Estimates for ideal, clean interfaces

* NbRu (111) on AuSn (10-11): ML-estimated r2SCAN+rVV10 interface separation energy 3.4 J/m²
* Hf2Ge (112) on trigonal La2O3 (0001): ML-estimated r2SCAN+rVV10 (remark: this method failed a lab check: work of separation) interface separation energy 1.8 J/m²
* Mo2C (101) on CsCuO (010): ML-estimated r2SCAN+rVV10 (remark: this method failed a lab check: work of separation) interface separation energy 1.3 J/m²
* R3c BiAlO3(11-20) on F-43m InSb(110): ML-estimated r2SCAN+rVV10 interface separation energy 0.8 J/m²
* SrTiO3 (100) on TiO2 (101) [P42/mnm]: ML-estimated r2SCAN+rVV10 interface separation energy 1.6 J/m²
* MgAg (110) on CaCN2 (01-12): ML-estimated r2SCAN+rVV10 (remark: this method failed a lab check: work of separation) interface separation energy 0.7 J/m²
* YPt3 (110) on CuSbS2 (001): ML-estimated r2SCAN+rVV10 (remark: this method failed a lab check: work of separation) interface separation energy 2.2 J/m²
* ZrGe (001) on KDyS2 (0001): ML-estimated r2SCAN+rVV10 (remark: this method failed a lab check: work of separation) interface separation energy 0.6 J/m²
* Ti6Ge5 (010) on Ga2Se3 (010): ML-estimated r2SCAN+rVV10 (remark: this method failed a lab check: work of separation) interface separation energy 1.3 J/m²
* Hf2Ge (211) on PrOCl (001): ML-estimated r2SCAN+rVV10 (remark: this method failed a lab check: work of separation) interface separation energy 0.6 J/m²
* ZnSe (110) on InP (100): ML-estimated r2SCAN+rVV10 interface separation energy 0.7 J/m²
* PtGe (101) on BaZnF4 (110): ML-estimated r2SCAN+rVV10 (remark: this method failed a lab check: work of separation) interface separation energy 0.5 J/m²
* Hf3AlN (010) on TaAs (001): ML-estimated r2SCAN+rVV10 interface separation energy 4.7 J/m²
* Na2O (110) on Ga2Te5 (101): ML-estimated r2SCAN+rVV10 interface separation energy 1.3 J/m²
* CuAl (10-1) on Cu2GeS3 (010): ML-estimated r2SCAN+rVV10 (remark: this method failed a lab check: work of separation) interface separation energy 1.5 J/m²
* MgAu (110) on W5Si3 (100): ML-estimated r2SCAN+rVV10 interface separation energy 2 J/m²
* Im-3m Nb(110) on Fm-3m Yb(100): ML-estimated r2SCAN+rVV10 interface separation energy 2.2 J/m²
* Ir (111) on cubic ZnS (110): ML-estimated r2SCAN+rVV10 (remark: this method failed a lab check: work of separation) interface separation energy 1.7 J/m²
* WP2 (010) on TaC (100): ML-estimated r2SCAN+rVV10 interface separation energy 1.5 J/m²
* Pm-3m VTc(110) on Pnma LaInO3(001): ML-estimated r2SCAN+rVV10 (remark: this method failed a lab check: work of separation) interface separation energy 3 J/m²
* CoAl (110) on Bi2In4S9 (100): ML-estimated r2SCAN+rVV10 (remark: this method failed a lab check: work of separation) interface separation energy 1.2 J/m²
* AlGaAs2 (112) [zincblende (110)] on SrTiO3 (110): ML-estimated r2SCAN+rVV10 interface separation energy 1.4 J/m²
* Cu (100) on CaAl4O7 (110): ML-estimated r2SCAN+rVV10 (remark: this method failed a lab check: work of separation) interface separation energy 1.4 J/m²
* TaN (10-10) [P-6m2] on MgPd (100): ML-estimated r2SCAN+rVV10 interface separation energy 2.3 J/m²
* MgAu (110) on CuInS2 (110): ML-estimated r2SCAN+rVV10 (remark: this method failed a lab check: work of separation) interface separation energy 1.1 J/m²
* Pa-3 PdAs2(110) on Pbam Pb3O4(100): ML-estimated r2SCAN+rVV10 (remark: this method failed a lab check: work of separation) interface separation energy 0.9 J/m²
* AuZn (111) on Cr2AlC (0001): ML-estimated r2SCAN+rVV10 interface separation energy 3.7 J/m²
* Cmcm ScSi(010) on P63/mmc La(0001): ML-estimated r2SCAN+rVV10 interface separation energy 1.9 J/m²
* MoB (001) on Pd (110): ML-estimated r2SCAN+rVV10 interface separation energy 4.2 J/m²
* PdCoO2 (0001) on CsCl (100): ML-estimated r2SCAN+rVV10 (remark: this method failed a lab check: work of separation) interface separation energy 0.9 J/m²
* Ta3Al2C (110) on CaZn2As2 (0001): ML-estimated r2SCAN+rVV10 (remark: this method failed a lab check: work of separation) interface separation energy 2.3 J/m²
* Pd3Te2 (010) on Ho2O2Se (01-11): ML-estimated r2SCAN+rVV10 (remark: this method failed a lab check: work of separation) interface separation energy 0.9 J/m²